# Learned estimates of DFT results for known or invented materials

When Ca2ZnO2BrCl (space group I4mm) is calculated with ML-r²SCAN, the mh is 1.01 mₑ.
We ran ML-r²SCAN on BaCa2(O2)3 (space group #2) and found that its mh is 3.06 mₑ.
We ran ML-r²SCAN on Ge2WO6 (space group P42212) and found that its mh is 5.6 mₑ.
We ran ML-r2SCAN+rVV10 on RbPaS3 (space group #221) and found that its mh is 0.57 mₑ.
We ran ML-r²SCAN on AlZn2PPt4S6 (space group #9) and found that its mh is 0.93 mₑ.
When Lu15ScO24 (space group C2) is calculated with ML-r²SCAN, the mh is 4.6 mₑ.
When BaBiO2(NO3) (space group #8) is calculated with ML-r²SCAN, the mh is 2.37 mₑ.
We ran ML-r²SCAN on Na3Hg2SbS6 (space group #12) and found that its mh is 1.21 mₑ.